Estimated by a model fitted to DFT

cubic GaAs(111)B/trigonal AgScSe2(0001) by ML-estimated r²SCAN+rVV10 -> work of separation 1.34 J/m²
Fm-3m NbC(100) on Pnma YScO3(001) by ML-estimated r²SCAN+rVV10 (remark: this method failed a lab check: work of separation) -> work of separation 1.87 J/m²
orthorhombic Cu3Sn(100)/monoclinic ZnV2O6(201) by ML-estimated r²SCAN+rVV10 (remark: this method failed a lab check: work of separation) -> work of separation 0.77 J/m²
marcasite-type CuSe2(010)/monoclinic MoO2(010) by ML-estimated r²SCAN+rVV10 -> work of separation 0.34 J/m²
δ-NbN(100)/α-MoGe2(001) by ML-estimated r²SCAN+rVV10 -> work of separation 2.37 J/m²
hexagonal Pm(0001)/rock-salt NdTe(100) by ML-estimated r²SCAN+rVV10 -> work of separation 1.69 J/m²
hexagonal TaSi2(0001)/triclinic In4Sn3O12(001) by ML-estimated r²SCAN+rVV10 (remark: this method failed a lab check: work of separation) -> work of separation 2.22 J/m²
hexagonal Ti2AlC(0001)/rhombohedral RbHoSe2(0001) by ML-estimated r²SCAN+rVV10 (remark: this method failed a lab check: work of separation) -> work of separation 0.36 J/m²